# A fitted model's guesses for possibly hypothetical materials

* PdGa deposited on SiGe(001): ML-r2SCAN with HSE06 band edges (remark: this method failed a lab check) ΦBn 0.78 eV